Approximate values from a learned model for real and hypothetical materials (not calculations).

Q: What does ML-r2SCAN+rVV10 give for Y2MgSiPdS7 (P6_3mc, hexagonal) (remark: without LO-TO splitting)?
A: The highest Γ-point phonon frequency is 548 cm^-1.